{"formula": "AlGaNi6", "sg": "Pm-3, cubic", "xc": "ML-DFT (r2SCAN)", "N(EF) [per eV per atom]": 0.602}
{"formula": "InMnTi2C", "sg": "P4/mmm, tetragonal", "xc": "ML-DFT (r2SCAN)", "N(EF) [per eV per atom]": 0.442}
{"formula": "La2ClN", "sg": "Cmcm, orthorhombic", "xc": "ML-DFT (r2SCAN)", "N(EF) [per eV per atom]": 0.409}
{"formula": "Ni3Zn2", "sg": "I4/mmm, tetragonal", "xc": "ML-DFT (r2SCAN)", "N(EF) [per eV per atom]": 0.570}
{"formula": "ScNb2Al5V24B2Ru3", "sg": "R-3m, rhombohedral", "xc": "ML-DFT (r2SCAN)", "N(EF) [per eV per atom]": 0.94}
{"formula": "TeGeSe3", "sg": "C2/m, monoclinic", "xc": "ML-r2SCAN+rVV10", "N(EF) [per eV per atom]": 0.074}
{"formula": "FeNi5Ti", "sg": "P21, monoclinic", "xc": "ML-DFT (r2SCAN)", "N(EF) [per eV per atom]": 0.597}
{"formula": "SrAg3P2", "sg": "C2/m", "xc": "ML-DFT (r2SCAN)", "N(EF) [per eV per atom]": 0.185}